Estimates, from a fitted model

For each compound: ML-estimated band gap [eV]; ML-estimated bulk modulus [GPa]; ML-estimated enthalpy of formation [eV/atom]
Ba4TiMnS8 | 1.38 47.4 -1.97
In1.7Ga0.3HgSe4 | 1.48 35.2 -0.55
Tl0.98In0.9Sn0.02Se2 | 1.36 24.3 -0.56
O6RbTe2 | 1.37 107 -1.33
BeCu2Ge0.25Sn0.75Se4 | 1.29 68 -0.48
Na3BiB2O6 | 3.39 53 -2.14
B3P2RbS10 | 3.45 16.9 -0.60
Ba2LaO6Ta | 4.48 130 -3.41